Estimates from a network trained on simulations for known or invented materials (not first-principles results)

[ML-r2SCAN meta-GGA] Sr4Hf9ScRe2O24 (space group R-3m): crystal density = 8.53 g/cm³
[ML-r2SCAN meta-GGA] Er8Hf2Mn4SbRuRh2 (space group F-43m): vF,rms = 1.75 ×10⁵ m/s
[ML-HSE06 hybrid DFT] Y2CoO4 (space group I4/mmm): refractive index = 2.08
[ML-r2SCAN meta-GGA] Sc4Cu2AuZn (space group R-3m): Pugh's ductility index (B/G) = 2.23
[ML-r2SCAN meta-GGA] SrMg8ZnAg7O7 (space group P4mm): imaginary dielectric function ε2 (interband only) at 1.25 eV = 6.0
[ML-r²SCAN+U] ZnCeF6 (space group R-3): vibrational Helmholtz free energy at 100 K = 39.3 meV per atom
[ML-r2SCAN meta-GGA] Ni2RhCu2 (space group C2/m): optical absorption per unit volume of a small spherical particle in water between 700 and 1350 nm = 3.16 μm²/μm³
[ML-r²SCAN+U+rVV10] K3CoBr5 (space group Pnma): maximum local spin magnetic moment μ_spin within a sphere = 2.59 μB
[ML-r2SCAN meta-GGA] Ni3Ir2B2 (space group C2/m): ρλ figure of merit along the worst transport axis = 13.1 ×10⁻¹⁶ Ω m²
[ML-DFT (PBEsol)] Y3Sc7Mn8Cr7Ga7C17 (space group P4/nmm): energy by which FM order is favored over the best competing order = -3 meV per magnetic atom
[ML-r²SCAN shifted to the HSE06 gap] DyAgS2 (space group P2/m) (remark: 4f levels left out): predicted onset–gap separation (E_onset − E_gap) = 0.413 eV
[ML-r2SCAN meta-GGA] Nb3V7Co4Mo18Rh5 (space group P212121): logarithmic derivative of the magnetic moment with respect to volume = 3.79